amorphous P16As13Se63S8 by ML-r²SCAN+rVV10 (remark: a learned potential made the glass) => dens. 3.87 g/cc